Predictions of a model fitted to DFT

Within ML-r2SCAN, In12Ni5Sb (Immm, no. 71) is found to have a largest local moment of 0.26 μB.